Approximate values: calculated results with some random noise added.

According to approximate r2SCAN+rVV10 with HSE06 band edges, the E$_{c}$ − E$_{F}$ at the interface for Pnma HfSi(001) on Pnma GeSe(100) (remark: this method failed a lab check: a barrier's change between two metals on one substrate) equals 0.39 eV.
If you need the E$_{c}$ − E$_{F}$ at the interface for GdSi on GaP(001) (remark: this method failed a lab check: a barrier's change between two contacts on one III–V crystal; this method failed a lab check: a barrier's change between two nitrides or other such compounds on Si or Ge; 4f levels left out), approximate r2SCAN with HSE06 band edges gives 0.69 eV.
For the E$_{c}$ − E$_{F}$ at the interface for Au (001) on top of Li$_{3}$PO$_{4}$ (010) (lithiophosphate structure), the approximate r2SCAN+rVV10 with HSE06 band edges value is 4.93 eV.
Entry for a hexagonal La (0001) contact on trigonal HfS$_{2}$ (0001) (remark: this method failed a lab check: a barrier's change between two metals on one substrate): approximate r2SCAN+rVV10 with HSE06 band edges E$_{c}$ − E$_{F}$ at the interface = -0.03 eV.
Evaluating the E$_{c}$ − E$_{F}$ at the interface for a kagome CoSn (10-10) contact on Ruddlesden-Popper Ca$_{3}$Ti$_{2}$O$_{7}$ (100) (remark: this method failed a lab check: a barrier's change between two metals on one substrate) with approximate r2SCAN+rVV10 with HSE06 band edges gives about 0.67 eV.
For reference, the approximate r2SCAN+rVV10 with HSE06 band edges E$_{c}$ − E$_{F}$ at the interface for Fm-3m Al(100) on P-4m2 InGaAs2(112) [zincblende (110)] (remark: this method failed a lab check: a barrier's change between two metals on one substrate) is -0.50 eV.
This section concerns CdZnTe$_{2}$ (110) with a CaSi overlayer (remark: this method failed a lab check: a barrier's change between two contacts on one III–V crystal; this method failed a lab check: a barrier's change between two nitrides or other such compounds on Si or Ge), whose E$_{c}$ − E$_{F}$ at the interface in approximate r2SCAN with HSE06 band edges is 0.30 eV.
In this work, the E$_{c}$ − E$_{F}$ at the interface for GaN (10-10) with a Ti$_{2}$N overlayer (remark: this method failed its lab check) at the approximate r2SCAN with HSE06 band edges level is 1.27 eV.
For a system consisting of monolayer MoSi2N4 on Ti2CCl2 (remark: this method failed a lab check: a barrier's change between two contacts, against spectra), the approximate r2SCAN+rVV10 with HSE06 band edges E$_{c}$ − E$_{F}$ at the interface is 1.2 eV.
In the case of Si (001) with a CoAs overlayer (remark: this method failed its lab check), the E$_{c}$ − E$_{F}$ at the interface from approximate r2SCAN with HSE06 band edges is about 0.57 eV.
In this work, the E$_{c}$ − E$_{F}$ at the interface for NiAs2 on Si(001) (remark: this method failed its lab check) at the approximate r2SCAN with HSE06 band edges level is about 0.37 eV.
For Si (111) with an YSi overlayer, with interfacial O (remark: this method failed its lab check), the approximate r2SCAN with HSE06 band edges E$_{c}$ − E$_{F}$ at the interface is about 0.3 eV.
Note that the approximate r2SCAN+rVV10 with HSE06 band edges E$_{c}$ − E$_{F}$ at the interface for Ag (111) on top of SrF$_{2}$ (110) (fluorite structure) is about 4.22 eV.
